formula; theory; remark; n-type Schottky barrier height [eV]
RuSb on SiGe(001); ML-r²SCAN with HSE06 band edges; this method failed a lab check; 0.74
IrSn2/InGaP2(110) Schottky junction; ML-r²SCAN with HSE06 band edges; this method failed a lab check; 0.96